C₃H₃KN₁₀O₂ [P1̄, no. 2]
functional: ML-r2SCAN+rVV10 shifted to the HSE06 gap
birefringence at long wavelengths: 0.48

TlFe₈S₇Br₅₃ [Imm2, no. 44]
functional: ML-r2SCAN+U+rVV10 shifted to the HSE06 gap
birefringence at long wavelengths: 0.104

SrCaZnSbN [Cmc2₁, no. 36]
functional: ML-r2SCAN+rVV10 shifted to the HSE06 gap
birefringence at long wavelengths: 0.28

AlSnAsO₆ [P3̄1c, no. 163]
functional: ML-r2SCAN shifted to the HSE06 gap
birefringence at long wavelengths: 0.0265

FrBrCl₃ [P1, no. 1]
functional: ML-r2SCAN+rVV10 shifted to the HSE06 gap
birefringence at long wavelengths: 0.69

C₉H₁₂BSBr₄ [P2₁, no. 4]
functional: ML-r2SCAN+rVV10 shifted to the HSE06 gap
birefringence at long wavelengths: 0.177

C₁₃H₁₁NiCuN₃ [Cmc2₁, no. 36]
functional: ML-r2SCAN+rVV10 shifted to the HSE06 gap
birefringence at long wavelengths: 0.237

C₁₀H₁₄Cl₂F₂O₂Co [Cm, no. 8]
functional: ML-r2SCAN+rVV10 shifted to the HSE06 gap
birefringence at long wavelengths: 0.081

Ba₂AlNaO₆ [I4/mmm, no. 139]
functional: ML-r2SCAN+U shifted to the HSE06 gap
birefringence at long wavelengths: 0.140

ordered Ga₃Te₁.₅S₁.₅As [Pmc2₁, no. 26]
functional: ML-r2SCAN+rVV10 shifted to the HSE06 gap
birefringence at long wavelengths: 0.072

C₈Au₂Br₄S₂ [C2/c, no. 15]
functional: ML-r2SCAN+rVV10 shifted to the HSE06 gap
birefringence at long wavelengths: 0.68

YSnPdO₂F₅ [P4̄2₁c, no. 114]
functional: ML-r2SCAN shifted to the HSE06 gap
birefringence at long wavelengths: 0.123

PtGa₂SiS₆ [P1̄, no. 2]
functional: ML-r2SCAN shifted to the HSE06 gap
birefringence at long wavelengths: 0.250

Ba₃In₃As₅ [R3̄c, no. 167]
functional: ML-r2SCAN+rVV10 shifted to the HSE06 gap
birefringence at long wavelengths: 0.143

CdY₂O(PO₄)₂ [Pnma, no. 62]
functional: ML-r2SCAN+U shifted to the HSE06 gap
birefringence at long wavelengths: 0.0237

Li₆Ho₂ScAg₃P₆ [P2₁, no. 4]
functional: ML-r2SCAN+rVV10 shifted to the HSE06 gap
birefringence at long wavelengths: 0.088

HfTh₂I₆F₆ [P1̄, no. 2]
functional: ML-r2SCAN+rVV10 shifted to the HSE06 gap
birefringence at long wavelengths: 0.209

YZnSbO [P4/nmm, no. 129]
functional: ML-r2SCAN shifted to the HSE06 gap
birefringence at long wavelengths: 0.177

KRbLi4As2 [Pccn]
functional: ML-r2SCAN+rVV10 shifted to the HSE06 gap
birefringence at long wavelengths: 0.085

ScGaO₃ [P6₃/mmc, no. 194]
functional: ML-r2SCAN shifted to the HSE06 gap
birefringence at long wavelengths: 0.037

Na₂CaCeTe₄ [P2/m, no. 10]
functional: ML-r2SCAN+rVV10 shifted to the HSE06 gap
birefringence at long wavelengths: 0.30

Rb₂CdP₂S₇ [P1̄, no. 2]
functional: ML-r2SCAN+rVV10 shifted to the HSE06 gap
birefringence at long wavelengths: 0.128

TlAgCeBr6 [P-31c]
functional: ML-r2SCAN+rVV10 shifted to the HSE06 gap
birefringence at long wavelengths: 0.060

K₂Na₃In₄I₉ [I4/mmm, no. 139]
functional: ML-r2SCAN+rVV10 shifted to the HSE06 gap
birefringence at long wavelengths: 0.068